Estimates, from a fitted model

For each compound: ML-estimated bandgap [electron-volts]; ML-estimated shear modulus G [GPa]; ML-estimated thermal conductivity [W/m·K]; ML-estimated bulk modulus B [GPa]; ML-estimated enthalpy of formation ΔH_f [eV per atom]
Ba3FeS2.4O1.6Cl 1.74 24 1.4 48.8 -2.3
Cu3Bi0.85Pb0.15S4 0.67 21 1.5 67 -0.29
SZr2O3 3.91 73 6.5 171 -3.3
AgIn0.96Sn0.04O2 2.91 34 4.8 130 -1.3
Eu0.5Ba0.5S 1.97 29 2.1 50 -2.4
EuLiGe3O8 3.59 43 3.3 101 -2.4
V2KBr3O13 2.40 16 1.3 24.2 -0.9
Rb4Si3SrTe9 1.72 9 0.51 15.3 -0.8
CoAlTe3 0.57 22 2.0 39.0 -0.39
BaGe2Sb2 (P4_2mc) 0.48 24 1.9 45.8 -0.49
Ti8Cs9H31 2.90 11 1.8 17.7 -0.36
BiAg3Ga3TlTe9 0.59 14 0.47 31.8 -0.30
Tl6Se0.9Te0.1I4 1.83 7.1 0.28 16.1 -0.56
Mn0.04TePb0.96 0.35 23 1.8 40.7 -0.36
Rb3Ga2.7Sc0.3Ge7S20 3.15 15 1.0 26.7 -0.8
Co3Nd2Ge2S10 1.55 31 1.5 60 -1.1